# Approximate values from a learned model for real and hypothetical materials (not simulated directly)

Cu6PdGe (space group P-6m2)
functional: ML-r2SCAN meta-GGA
ε$_{2}$ at 1 eV excluding the intraband (Drude) term: 51.5

GaIrZn (space group No. 115)
functional: ML-r2SCAN meta-GGA
ε$_{2}$ at 1 eV excluding the intraband (Drude) term: 15.6

Pd$_{2}$Ag$_{2}$Al (space group No. 139)
functional: ML-r2SCAN meta-GGA
ε$_{2}$ at 1 eV excluding the intraband (Drude) term: 26.1

Sr4ZrGa4Sn16 (space group P4/mmm)
functional: ML-r2SCAN meta-GGA
ε$_{2}$ at 1 eV excluding the intraband (Drude) term: 65